{"formula": "Ti3Pd5 on H-terminated diamond(001)", "xc": "ML-r2SCAN meta-GGA", "interface energy [J/m²]": 1.69}
{"formula": "cubic Rb2TlAsO3", "sg": "P2_13", "case": "O self-interstitial (O_i)", "xc": "ML-HSE06 hybrid DFT", "remark": "further charges may be stable", "transition level above valence band (0/-1) [eV]": 1.49}
{"formula": "triclinic Bi4V2O11", "sg": "P-1", "case": "Mo replacing vanadium (Mo_V), growth conditions most conducive to defect formation", "xc": "ML-r²SCAN with HSE06 band edges", "remark": "further charges may be stable", "formation energy with Fermi level in mid gap [eV]": -0.46}
{"formula": "bilayer CrCu2Se4", "xc": "ML-r²SCAN+rVV10", "remark": "this method failed a lab check", "work of separation [J/m²]": 0.354}
{"formula": "hexagonal V2PdN", "sg": "P6_3/mmc", "xc": "ML-r2SCAN meta-GGA", "plasma frequency [eV]": 3.98}
{"formula": "NiSnBr4", "sg": "C2", "xc": "ML-r²SCAN+U+rVV10", "predicted band gap [eV]": 2.00}
{"formula": "cubic Mo(110)/orthorhombic Al2TiO5(010)", "xc": "ML-r²SCAN+rVV10 with HSE06 band edges", "remark": "this method failed a lab check", "electron barrier [eV]": 0.63}
{"formula": "monoclinic Mg2MoO4(SeO3)", "sg": "P2_1", "xc": "ML-HSE06 hybrid DFT", "electronic permittivity": 2.92}